Machine-learning estimates, not calculations

Calculations on a single B atom replacing Si in the first coordination shell of Ba on the Zr sublattice in zircon, ZrSiO4 with surrogate HSE06 yield a binding energy (positive if they attract) (B_Si(0) + Ba_Zr(0) → B_Si–Ba_Zr(0)) of 1.59 eV.